1. ZnS0.625Se0.0625Te0.3125/Al0.1875Ga0.8125As0.75P0.25 on Si0.8125Ge0.1875(110): ML-HSE06+SOC estimated E_g(first layer) 1.91 eV
2. AcMnTlO₂F₄ (space group Cc): ML-HSE06 estimated smallest direct gap 2.03 eV